Estimated by a model fitted to DFT

ML-estimated HSE06 predicts that Si substituting for Ga beside a Re_Ga substitution in β-Ga2O3 (remark: shallow levels aren't counted) has a transition level above valence band (+3/+2) of 2.23 eV.
ML-HSE06 predicts that a S atom occupying an O site beside Mg in place of one Ge atom in quartz-type GeO2 (remark: shallow levels aren't counted) has a ε(-1/-2) referenced to the valence band edge of 3.81 eV.
surrogate HSE06 gives the Cl interstitial and the Cu_Zn substitutional defect side by side in wurtzite ZnO (remark: shallow levels aren't counted) a transition level above valence band (+1/0) of 1.84 eV.
estimated HSE06 predicts that the K interstitial and Li on the Si sublattice side by side in alpha-quartz SiO2 (space group P3221) (remark: shallow levels aren't counted) has a transition level above valence band (-1/-2) of 3.94 eV.